{"formula": "Ac1 Rh1 Si3", "sg": "P4/nmm", "case": "(001) surface plane", "xc": "ML-r2SCAN", "surface energy γ [J/m^2]": 1.24}
{"formula": "La2 P3 Sr2", "sg": "P4mm", "xc": "ML-r2SCAN+rVV10", "bulk modulus B0 [GPa]": 46.3}
{"formula": "Ag3 Ga1 Se4 Sr1", "sg": "Pnma", "case": "at T = 300 K", "xc": "ML-r2SCAN+rVV10", "lattice contribution to thermal conductivity in the isotopically pure limit [W/(m·K)]": 0.36}
{"formula": "NaAlTe2", "sg": "I-42d", "case": "interstitial Na", "xc": "ML-DD-RSH-CAM", "remark": "further charges may be stable", "(0/−1) thermodynamic transition level above the valence band edge [eV]": 3.23}